Surrogate-model predictions

[ML-estimated r2SCAN+rVV10] MgGeP2 (100)/AlN (10-10): work of separation = 1.68 J/m²
[ML-estimated r2SCAN+rVV10] PtAl (111)/YGa2 (0001): work of separation = 4.07 J/m²
[ML-estimated r2SCAN+rVV10] YCrO3 (100)/BiOF (001): work of separation = 1.04 J/m²
[ML-estimated r2SCAN+rVV10] Pm-3m YPd3(100) on P63/mmc CuScO2(11-20) (remark: this method failed a lab check: work of separation): work of separation = 2 J/m²
[ML-estimated r2SCAN+rVV10] Ni (001)/YVO4 (100) (remark: this method failed a lab check: a work of adhesion's change between two substrates): work of separation = 1.21 J/m²
[ML-estimated r2SCAN+rVV10] FeNi3 (111)/Ba2TiSi2O8 (100) (remark: this method failed a lab check: work of separation): work of separation = 1.01 J/m²
[ML-estimated r2SCAN+rVV10] TiN (100)/GaP (100) (remark: this method failed a lab check: work of separation): work of separation = 0.94 J/m²
[ML-estimated r2SCAN+rVV10] CuAlSe2 (110)/RbSmO2 (10-14): work of separation = 0.9 J/m²
[ML-estimated r2SCAN+rVV10] InTe (111)/K2SO4 (100) (remark: this method failed a lab check: work of separation): work of separation = 0.2 J/m²
[ML-estimated r2SCAN+rVV10] ZrSi2 (001)/CaMg2As2 (0001) (remark: this method failed a lab check: work of separation): work of separation = 0.96 J/m²
[ML-estimated r2SCAN+rVV10] Pm-3m HfRu(110) on P63/mmc Tm(0001): work of separation = 3.44 J/m²
[ML-estimated r2SCAN+rVV10] P42/mnm TiO2(110) on Fm-3m Li2Se(110): work of separation = 0.59 J/m²